Surrogate-model predictions

compound & theory & remark & work of separation [J m-2] \\
\hline
Re(10-10) (P63/mmc)/BeO2H2(001) (P212121) interface & ML-predicted r2SCAN+rVV10 & this method failed a lab check: work of separation & 0.8 \\
Pt2Ge(10-11) (P-62m)/ZrO2(11-1) (P21/c) interface & ML-predicted r2SCAN+rVV10 & this method failed a lab check: work of separation & 1.3 \\
ScPt3(110) (Pm-3m)/SnO2(110) (P42/mnm) interface & ML-predicted r2SCAN+rVV10 & this method failed a lab check: work of separation & 2 \\
Li(110) (Im-3m)/Ca2Ta2O7(110) (Fd-3m) interface & ML-predicted r2SCAN+rVV10 & this method failed a lab check: work of separation & 0.9 \\
ZrW2(110) (Fd-3m)/LiAlGe(110) (F-43m) interface & ML-predicted r2SCAN+rVV10 & this method failed a lab check: work of separation & 2.9 \\
CoSn(20-21) (P6/mmm)/Rh(110) (Fm-3m) interface & ML-predicted r2SCAN+rVV10 & - & 3.5 \\
SrMoO4(001) (scheelite type) covered by Mg(0001) & ML-predicted r2SCAN+rVV10 & this method failed a lab check: a work of adhesion's change between two substrates & 0.5 \\
Mo5Si3(110) (I4/mcm)/Cu2SnTe3(010) (Imm2) interface & ML-predicted r2SCAN+rVV10 & - & 2.2 \\
TmAu(100) (Pm-3m)/HfGe2(010) (Cmcm) interface & ML-predicted r2SCAN+rVV10 & - & 3.1 \\
Ti3Al(0001) (P63/mmc)/Ca(110) (Fm-3m) interface & ML-predicted r2SCAN+rVV10 & - & 1.8 \\
Pd3Sn(100) (Pm-3m)/Pt(111) (Fm-3m) interface & ML-predicted r2SCAN+rVV10 & - & 3.6 \\
W(110) (Im-3m)/TlInSe2(110) (I4/mcm) interface & ML-predicted r2SCAN+rVV10 & this method failed a lab check: work of separation & 2.2 \\
Ti5Te4(110) (I4/m)/C(100) (Fd-3m) interface & ML-predicted r2SCAN+rVV10 & this method failed a lab check: work of separation & 1.9 \\
Hf3Ge2(111) (P4/mbm)/RbLuS2(10-11) (R-3m) interface & ML-predicted r2SCAN+rVV10 & this method failed a lab check: work of separation & 1.1 \\
NiSb2(101) (Pnnm)/Fe(100) (Im-3m) interface & ML-predicted r2SCAN+rVV10 & - & 2.7 \\
Pm-3m NbRh3(100) on Pm-3m ZrRu(110) & ML-predicted r2SCAN+rVV10 & - & 4.5 \\
R-3m PtCoO2(0001) on Pm-3m SrHg(111) & ML-predicted r2SCAN+rVV10 & - & 3.6 \\
Co2MnSi(110) (Fm-3m)/SrTe(100) (Fm-3m) interface & ML-predicted r2SCAN+rVV10 & this method failed a lab check: work of separation & 1 \\
Pm-3m LaCd(111) on P4/mmm CoPt(101) & ML-predicted r2SCAN+rVV10 & - & 3.1 \\
TiB2(10-12) (P6/mmm)/PtSn(10-11) (P63/mmc) interface & ML-predicted r2SCAN+rVV10 & - & 3.2 \\
I4/mcm Nb5Ge3(110) on P-3m1 MgBe2N2(0001) & ML-predicted r2SCAN+rVV10 & this method failed a lab check: work of separation & 2.1 \\
TiAlN2(001) (P4/mmm) [rock salt (100)]/RbLuS2(0001) (R-3m) interface & ML-predicted r2SCAN+rVV10 & this method failed a lab check: work of separation & 0.2 \\
BaSiO3(001) (P212121)/MgB9N(0001) (R-3m) interface & ML-predicted r2SCAN+rVV10 & - & 1.3 \\
KSnAs(10-10) (P63mc)/KZnF3(100) (Pm-3m) interface & ML-predicted r2SCAN+rVV10 & - & 0.7 \\